Surrogate-model predictions

monoclinic ZrO2, Cu_Zr-C_i complex
functional: ML-HSE06
binding energy for Cu_Zr(-2) + C_i(+4) → Cu_Zr–C_i(+2): 3.37 eV

zinc-blende InP, first-neighbour pair formed by Na at a site normally held by In and H at an interstitial site
functional: ML-estimated HSE06
binding energy (positive if they attract) (between neutral defects): 2.27 eV

bixbyite In2O3, complex of a Cl atom at an interstitial site and interstitial Cu
functional: estimated HSE06
complex binding energy for total charge 0: 0.05 eV

orthorhombic Si2N2O, 1NN complex of an extra Cl atom between lattice sites with a vacancy on the O sublattice
functional: surrogate HSE06
energy lowering upon pairing, v_O(0) + Cl_i(0) → v_O–Cl_i(0): 2.15 eV

silicon, Al substituting for Si directly beside an interstitial Mn atom
functional: ML-estimated HSE06
binding energy (positive if they attract) (Fermi level at the conduction band's bottom): 0.55 eV

4H-SiC, Ge_Si-Ta_C pair
functional: ML-predicted HSE06
equilibrium binding energy at the conduction band's bottom: 0.17 eV

wurtzite GaN, nearest-neighbor pair of substitutional Mo on the Ga sublattice and Ge substituting for Ga
functional: surrogate HSE06
binding energy for Ge_Ga(+1) + Mo_Ga(+2) → Ge_Ga–Mo_Ga(+3): -0.88 eV

cubic BN, 1NN complex of substitutional W on the B site with the Sn-on-B substitution
functional: estimated HSE06
Fermi-level-dependent binding energy at the conduction band's bottom: 1.32 eV

hexagonal La2O3, Ca on La's site next to a vacancy of La
functional: surrogate HSE06
fixed-charge binding energy for Ca_La(-1) + v_La(0) → Ca_La–v_La(-1): 0.37 eV

rutile GeO2, first-neighbour pair formed by Ga occupying one Ge site and interstitial Fe
functional: ML-HSE06
binding energy of the 0 complex: 0.61 eV

zinc-blende SiGe, vacancy left by a missing Si atom with the I_Ge substitutional defect as its nearest neighbour, an ordered alloy
functional: ML-predicted HSE06
binding energy (Fermi level at the valence band's top): 2.08 eV

α-quartz SiO2 in P3221, Cr interstitial beside a Zr_Si substitution
functional: ML-HSE06
binding energy with pair and constituents neutral: 0.64 eV